Estimated by a model fitted to DFT

Formula & Functional & Remark & Interfacial work of separation [J m-2] \\
\hline
FeNi$_3$ (111) on cubic BN (111)B & estimated r²SCAN+rVV10 & this method failed a lab check: work of separation & 3.07 \\
PdCu$_3$ (110) on LuIr$_2$ (111) & estimated r²SCAN+rVV10 & - & 3.62 \\
Au (100) on CaTi$_2$O$_4$ (010) & estimated r²SCAN+rVV10 & - & 2.08 \\
Cr$_3$C$_2$ (001) on CuScO$_2$ (11$\bar{2}$0) & estimated r²SCAN+rVV10 & this method failed a lab check: work of separation & 1.96 \\
I4/mcm Hf2Ge(101) on Fm-3m Na2Se(111) & estimated r²SCAN+rVV10 & this method failed a lab check: work of separation & 0.72 \\
NdSe$_2$ (100) on Ge (100) & estimated r²SCAN+rVV10 & - & 0.86 \\
Ag(111) on Ta2Si(112) (CuAl2 structure) & estimated r²SCAN+rVV10 & this method has passed no lab check, and failed one on pairs that react & 2.52 \\
Imm2 Cu2SnTe3(010) on P63/mmc Ti(0001) & estimated r²SCAN+rVV10 & - & 2.35 \\
P6/mmm TaB2(10-11) on P6/mmm YCo5(11-21) & estimated r²SCAN+rVV10 & - & 4.04 \\
R-3m LiRhO2(10-14) on Pnma CaZrO3(010) & estimated r²SCAN+rVV10 & - & 2.19 \\
Im-3m Na(110) on Fd-3m YIr2(110) & estimated r²SCAN+rVV10 & - & 1.58 \\
R-3m MoB2(10-11) on P4/mmm CuAu(001) & estimated r²SCAN+rVV10 & - & 4.01 \\
NdPt$_2$ (111) on NbRh$_3$ (100) & estimated r²SCAN+rVV10 & - & 3.99 \\
β-W (111) on VTc (111) & estimated r²SCAN+rVV10 & - & 6.93 \\
TiNiSn (110) on cubic GeTe (110) & estimated r²SCAN+rVV10 & - & 2.2 \\
Pt (111)/γ-LiAlO2-type LiAlO$_2$ (100) interface & estimated r²SCAN+rVV10 & this method failed a lab check: a work of adhesion's change between two substrates & 0.65 \\
Cmcm TiSi2(021) on R-3m Sr2NBr(10-14) & estimated r²SCAN+rVV10 & this method failed a lab check: work of separation & 1.13 \\
Pd$_3$B (010) on TaSb$_2$ (10$\bar{1}$) & estimated r²SCAN+rVV10 & - & 2.31 \\
K2PtCl4 (001) on BaZrO3 (100) & estimated r²SCAN+rVV10 & - & 0.63 \\
Pnma MoGe2(001) on Fm-3m K2O(110) & estimated r²SCAN+rVV10 & this method failed a lab check: work of separation & 1.38 \\
α-W (100) on monoclinic Al$_2$O$_3$ (100) & estimated r²SCAN+rVV10 & this method failed a lab check: work of separation & 1.29 \\
I41/amd WB(001) on P4/nmm PaAs2(001) & estimated r²SCAN+rVV10 & - & 2.22 \\
Cu$_3$Au (111)/spinel-type MgGa$_2$O$_4$ (001) interface & estimated r²SCAN+rVV10 & this method failed a lab check: a work of adhesion's change between two substrates & 0.82 \\
WSi$_2$ (101) on Nb$_3$Sn (110) & estimated r²SCAN+rVV10 & - & 5.08 \\
Pnma PtSi(100) on P42/nmc ZrO2(001) & estimated r²SCAN+rVV10 & this method failed a lab check: work of separation & 1.31 \\
YbIn (100) on YSe (100) & estimated r²SCAN+rVV10 & - & 1.27 \\
Cu (111)/FeB-type TiSi (001) interface & estimated r²SCAN+rVV10 & this method has passed no lab check, and failed one on pairs that react & 2.85 \\
Mg (0001) on CdP$_2$ (100) & estimated r²SCAN+rVV10 & this method failed a lab check: work of separation & 0.9 \\
Pt$_2$Si (100) on Ir$_3$Si (110) & estimated r²SCAN+rVV10 & - & 4.17 \\
SrMg$_2$As$_2$ (0001) on Li$_2$Te (111) & estimated r²SCAN+rVV10 & - & 1.03 \\
P4/mmm CoPt(100) on F-43m BN(110) & estimated r²SCAN+rVV10 & this method failed a lab check: work of separation & 2.76 \\
W$_5$Si$_3$ (100) on BaS$_3$ (001) & estimated r²SCAN+rVV10 & this method failed a lab check: work of separation & 1.94 \\